Estimates, from a fitted model

Columns: ML-estimated energy gap [eV]; ML-estimated atomic volume [Å³ per atom]; ML-estimated Debye temperature Θ_D [K]
Si4RhP4, 1.85 16.8 567
Dy4TiTe4O4, 0.15 21 226
Pnma Rb2TlF5, 4.85 18.6 184
Cs2MgPb, 0.36 46 104
Cs2Sn0.93In0.04I5.96, 1.24 44 97.3
P6_3/mmc MoSe1.9Te0.1, 1.45 20 254
Nd1.9Sr0.1CuO4, 1.80 13.3 409
Nd2TeSe2, 1.75 30 210
ordered CaSnP1.5As0.5, 1.36 26 272
YOCl0.9Br0.1, 6.05 17.1 349
Sr3Se3BrO8, 4.32 16.8 282
Na2Sb8Se3, 0.99 30 173
Zn0.97Cd0.03SnSb2, 0.35 31 239
Sc0.81Dy0.19AsO4, 5.41 12.1 528
Zr0.02Ti0.98O2, 3.18 10.7 739
SrCu1.5Ag0.5GeSe4, 1.80 24 226
Sr0.58Ca0.42Zn2Sb2, 0.16 26 220
P2Rh0.9Ru0.1, 0.85 14.8 568
Fd-3m TbTi1.2Ge0.8S4, 0.65 20 332
Na0.06Li0.94ZnP, 2.07 16.3 482
Sc0.22Y0.78N, 1.52 13.7 634
MnAu0.4S1.6, 1.30 19.5 245
CsSnAsS5, 2.26 28 185
C2 K4Cd(SiSe3)2, 2.70 30 175
LaZn2VN4, 2.07 13.2 437
P-3m1 SrMg2P1.92N0.08, 2.02 23 421
AgCrSe1.7O0.3, 0.61 19.2 186
Zn0.05Cd0.95Cu2SnSe4, 0.94 24 224
C2/c Al2Cs2Se5, 2.63 33 139
In2Se1.2S1.8, 1.96 26 195
Pnma Dy0.2Eu0.8FeO3, 1.93 11.6 458
Zn6S5Br1.85Cl0.15, 2.95 22 257